Estimates, from a fitted model

# ML-estimated forbidden gap [eV]; ML-estimated Young modulus [GPa]; ML-estimated thermal conductivity κ [W/(cm K)]; ML-estimated ε_∞; ML-estimated volume per atom [Å³]
BaTa2N4 1.54 197 0.038 8.3 14.57
Li0.8Cu1.2HgGeS4 1.70 63 0.010 6.7 20.2
Sn0.96In0.04S 1.09 46.2 0.012 13.6 24.7
BaHo2Se4 2.20 72 0.014 6.1 28.3
Mg1.94Ba0.06Ge 0.64 99 0.044 14.8 22.2
Ba6Si6O24Na12 5.61 87 0.018 2.78 14.33
CsLa0.98Y0.02GeS4 3.52 32.4 0.009 4.77 28.4
Bi6SnAg6Te13 0.24 46.6 0.0045 25.9 29.7